Machine-learning estimates, not calculations

crystal; symmetry; case; method; result
monoclinic HfO2; -; single Ti atom replacing Hf and an interstitial Ni atom on neighbouring sites; ML-HSE06; defect-pair binding energy for Ti_Hf(0) + Ni_i(+3) → Ti_Hf–Ni_i(+3) 0.43 eV
alpha-quartz SiO2; P3221; 1NN complex of F at a site normally held by O with Ca substituting for Si; ML-estimated HSE06; binding energy (positive if they attract) (Ca_Si(-1) + F_O(+1) → Ca_Si–F_O(0)) 3.25 eV
cubic Y2O3; Ia-3; As atom occupying an O site next to Cd in place of one Y atom; ML-predicted HSE06; binding energy associated with As_O(+3) + Cd_Y(-1) → As_O–Cd_Y(+2) 2.53 eV
4H-SiC; P63mc; nearest-neighbour configuration of F at an interstitial site and one N atom in an interstitial position; surrogate HSE06; binding energy at E_F = the conduction band's bottom 0.45 eV